Machine-learning estimates, not calculations

formula  space group  case  functional  binding energy (positive means attraction) for Fermi energy at the conduction band edge [eV]
diamond cubic Si  Fd-3m  complex of substitutional C and substitutional vanadium  estimated hybrid DFT (HSE06)  0.63